Surrogate-model predictions

| formula | method | remark | interface separation energy [J m-2] |
|---|---|---|---|
| Pm-3m ScPt3(110) on F-43m VFeSb(110) | ML-r²SCAN+rVV10 | this method failed a lab check: work of separation | 4.03 |